Estimates from a network trained on simulations for materials that may not exist (not first-principles results):

With ML-r²SCAN, we obtain for SnCa₂La in Pmma a ΘD of 237 K. Calculations on Sc3Al2Hf in P4/mmm with ML-r²SCAN yield a ΘD of 374 K. With ML-r²SCAN+rVV10, we obtain for C12H10Cl2N4S in C2/c a ΘD of 272 K. Calculations on SnIr₄Sc₅ in P4/mmm with ML-r²SCAN yield a ΘD of 318 K. With ML-r²SCAN, we obtain for CaSbSi₂ in Cmcm a ΘD of 303 K. With ML-r²SCAN, we obtain for IrRh₂Co₅ in I4/mmm a ΘD of 424 K. With ML-r²SCAN, we obtain for Ir₂YB₂C in I4/mmm a ΘD of 367 K. With ML-r²SCAN, we obtain for V₄La₃BaO₁₆ in P4̄m2 a ΘD of 330 K. With ML-r²SCAN, we obtain for LaScNi6Mo4 in Cmme a ΘD of 362 K. Calculations on In₂CuIr₄Sc in P4/mmm with ML-r²SCAN yield a ΘD of 319 K. With ML-r²SCAN, we obtain for Zn₂Ag₂YBa in P3̄m1 a ΘD of 160 K. With ML-r²SCAN, we obtain for RaZnCl2F2 in Cmc21 a ΘD of 224 K. Calculations on BiNb₆H₁₂I₈O₄ in P1̄ with ML-r²SCAN+rVV10 yield a ΘD of 186 K. With ML-r²SCAN, we obtain for GaIr₃La₂Ge₄ in Imm2 a ΘD of 255 K. With ML-r²SCAN, we obtain for Sn₃La₅O in I4/mcm a ΘD of 229 K. Calculations on SnAuY₂ in Amm2 with ML-r²SCAN yield a ΘD of 259 K. With ML-r²SCAN, we obtain for Sn₈AgSr₄ in Pmm2 a ΘD of 199 K. Calculations on PdLaP₃ in I4mm with ML-r²SCAN yield a ΘD of 338 K. Calculations on PdMg in Pm3̄m with ML-r²SCAN yield a ΘD of 275 K. Calculations on ZnZrY in Cmcm with ML-r²SCAN yield a ΘD of 300 K. Calculations on Ga₂CaSi₂ in I4/mmm with ML-r²SCAN yield a ΘD of 250 K. Calculations on PrBS₃ in Pnma with ML-r²SCAN yield a ΘD of 313 K. With ML-r²SCAN, we obtain for TiZr₃C₄ in R3̄m a ΘD of 751 K. Calculations on Y4Cr3Au in Pmm2 with ML-r²SCAN yield a ΘD of 248 K. Calculations on Zn5Au4Al in C2 with ML-r²SCAN yield a ΘD of 204 K. Calculations on Ir₆Sc₃Y₆Ca₃N₈ in P6̄m2 with ML-r²SCAN yield a ΘD of 382 K. Calculations on Mo6C2P in P42/mnm with ML-r²SCAN yield a ΘD of 523 K. With ML-r²SCAN, we obtain for MgTa₂O₁₁P₂ in R3̄m a ΘD of 514 K. With ML-r²SCAN, we obtain for CaSn2S3 in P21/m a ΘD of 270 K. With ML-r²SCAN+U, we obtain for ScV₂O₆ in P4/mbm a ΘD of 659 K. With ML-r²SCAN, we obtain for Ta₃Ag in Pm3̄m a ΘD of 259 K. Calculations on SrSi in C2/m with ML-r²SCAN+rVV10 yield a ΘD of 311 K.